Formula, Symmetry, Method, Im ε_inter at ħω = 1 eV
Hf4NbNi5Zn5, R3m, ML-DFT (r2SCAN), 35
V3Mo8Pd4W6Au, Pm, ML-DFT (r2SCAN), 59
Ti6CoSb2, P-62m, ML-DFT (r2SCAN), 37
Ba2Zn2GeSi, P-6m2, ML-DFT (r2SCAN), 16
La6BiSb2O3, C2/m, ML-r²SCAN+rVV10, 6
Ba2MgZn2Ga4Cu, P-4m2, ML-DFT (r2SCAN), 22
Mo4Ru5Ga, P4/mmm, ML-DFT (r2SCAN), 40
Pt8Cu2Se, P4/mmm, ML-DFT (r2SCAN), 65
In5Ga4Au5, Pmma, ML-DFT (r2SCAN), 52
CaZrZn10, Pmmm, ML-DFT (r2SCAN), 30
HfAu6P2, P4/mmm, ML-DFT (r2SCAN), 38
Sr2AgGa, P21/m, ML-DFT (r2SCAN), 28
La2Ni3GaSn4, P-4m2, ML-DFT (r2SCAN), 21
Sc4Ru2PdGa, R-3m, ML-DFT (r2SCAN), 39
Nb2VGa, Fm-3m, ML-DFT (r2SCAN), 43
HfNiSb, P-6m2, ML-DFT (r2SCAN), 14
Hf3Mn8Al, R3m, ML-DFT (r2SCAN), 47
La2PdSb2, P63mc, ML-r²SCAN+rVV10, 11
Nb6VCu, Pm-3, ML-DFT (r2SCAN), 68
Nb4Ga5, I4/mmm, ML-DFT (r2SCAN), 34
Cs2CrNi3, Cmcm, ML-r²SCAN+rVV10, 17
Sm2ZrNbN4, P2/m, ML-DFT (r2SCAN), 16
ordered AlMg0.25Zn0.75, P4/mmm, ML-DFT (r2SCAN), 38
Y6SnSi2Se3, C2/m, ML-r²SCAN+rVV10, 15